Calculated results with some random noise added

Compound	Symmetry	Case	Method	Remark	Result
o-HfO2	Pca21	Si-on-Hf substitution as a nearest neighbour of Sc substituting for Hf	approximate HSE06	-	binding energy (positive if they attract) (Sc_Hf(-1) + Si_Hf(-1) → Sc_Hf–Si_Hf(-2)) 0.05 eV
sapphire (Al2O3)	-	V_Al vacancy beside substitutional C on the Al sublattice	approximate HSE06	v_Al(+2) can rearrange into a lower defect; the host may rearrange around v_Al(+2); v_Al can rearrange into a lower defect	energy lowering upon pairing, C_Al(+1) + v_Al(+2) → C_Al–v_Al(+3) 0.53 eV
wurtzite GaN	P63mc	single F interstitial as a nearest neighbour of Mn occupying one Ga site	approximate HSE06	Mn_Ga–F_i can rearrange into a lower defect; F_i can rearrange into a lower defect	defect-pair binding energy for Mn_Ga(+1) + F_i(-1) → Mn_Ga–F_i(0) 1.32 eV
HfZrO4	Pc	aluminum in place of one hafnium atom beside an Al_Hf substitution, an ordered alloy	approximate HSE06	the host may rearrange around Al_Hf–Al_Hf(0)	defect-pair binding energy for Al_Hf(0) + Al_Hf(0) → Al_Hf–Al_Hf(0) 1.44 eV
bulk hexagonal BN	-	B on N's site next to C on N's site	approximate HSE06	-	energy gain upon B_N(0) + C_N(0) → B_N–C_N(0) 0.85 eV
4H-SiC	-	phosphorus atom occupying a carbon site next to a nitrogen interstitial	approximate HSE06	N_i can rearrange into a lower defect	binding energy of the +2 complex -0.66 eV
β-Ga2O3	-	one N atom in place of a host O atom with substitutional S on the O site as its nearest neighbour	approximate HSE06	-	binding energy (positive if they attract) (Fermi level at mid-gap) 1.43 eV
zinc-blende GaAs	-	In at a site normally held by Ga with substitutional S on the As site as its nearest neighbour	approximate HSE06	-	E_B (neutral) -0.05 eV
quartz (SiO2)	P3221	S occupying one O site and the S_O substitutional defect on neighbouring sites	approximate HSE06	-	binding energy of the complex formed via S_O(0) + S_O(0) → S_O–S_O(0) 0.38 eV
rutile GeO2	-	one Si atom in place of a host Ge atom with an empty Ge lattice site as its nearest neighbour	approximate HSE06	Si_Ge–v_Ge can rearrange into a lower defect; v_Ge can rearrange into a lower defect	binding energy (attraction positive) for Si_Ge(0) + v_Ge(-3) → Si_Ge–v_Ge(-3) 0.17 eV
bulk 2H-MoS2	-	Se on S's site next to a vacancy of S	approximate HSE06	-	E_B (neutral) 0.41 eV
wurtzite ZnO	-	complex of one Al atom in place of a host Zn atom and substitutional Cl on the O site at nearest-neighbour separation	approximate HSE06	-	neutral binding energy -0.47 eV